Machine-learning estimates, not calculations

quartz (SiO2) (#154), F–Cu defect pair (F_i–Cu_i); estimated HSE06; binding energy (positive if they attract) (Cu_i(+1) + F_i(0) → Cu_i–F_i(+1)) 1.93 eV
monoclinic Ga2O3, N–Cu defect pair (N_O–Cu_Ga); surrogate HSE06; binding energy (positive if they attract) (Fermi level at the host's own trapped hole's level) 1.66 eV
Sc2O3 (Ia-3), I migration by the vacancy mechanism, bixbyite, on O's site, paired with a vacancy of O, charge +3; surrogate HSE06; migration barrier 2.37 eV
diamond cubic Si (#227), C–Pd defect pair (C_i–Pd_Si); estimated HSE06; binding energy (positive if they attract) (Fermi level at mid-gap) 1.6 eV
HfO2 (Pca21), Sn on Hf's site next to interstitial H; ML-predicted HSE06 (remark: shallow levels aren't counted); transition level below conduction band (+1/-1) 2.16 eV
beta-Si3N4 (P63/m), La on Si's site next to Ta on Si's site; ML-HSE06; binding energy (positive if they attract) (between neutral defects) 3.51 eV
c-BN, Ni–Ga defect pair (Ni_i–Ga_B); ML-estimated HSE06 (remark: shallow levels aren't counted); transition level above valence band (-1/-2) 5.48 eV
α-quartz GeO2, K–Fe defect pair (K_i–Fe_Ge); ML-predicted HSE06; binding energy (positive if they attract) (Fe_Ge(0) + K_i(+1) → Fe_Ge–K_i(+1)) 0.32 eV
Al2O3 (#12), Si_i diffusion, θ-phase, q = +2; estimated r2SCAN; migration barrier 1 eV
4H-SiC, O–Cr defect pair (O_i–Cr_i); surrogate HSE06; binding energy (positive if they attract) (Cr_i(+1) + O_i(-2) → Cr_i–O_i(-1)) 1.83 eV
zinc blende GaAs (#216), Mn–Mg defect pair (Mn_Ga–Mg_Ga); surrogate HSE06 (remark: shallow levels aren't counted); transition level above valence band (0/-1) 0.35 eV
wurtzite AlN, Mn–La defect pair (Mn_Al–La_Al); surrogate HSE06 (remark: shallow levels aren't counted); transition level above valence band (+2/+1) 0.68 eV